These calculated values have been blurred a little, so none is exact

1. polar orthorhombic HfO2 (Pca21), Mg-on-Hf substitution in the first coordination shell of substitutional F on the O site: approximate HSE06 (remark: the host may rearrange around Mg_Hf(0)) binding energy, neutral complex from neutral partners 5.15 eV